According to ML-r2SCAN+rVV10, the NiAl(110)/Al2SiO5(101) interface (remark: this method failed a lab check) has a reversible work per unit area to separate the interface into two free surfaces of 0.75 J/m^2.